orthorhombic ReNaO₂F₂ (Cmcm) / ML-r2SCAN / predicted VBM–CBM gap 0.0 eV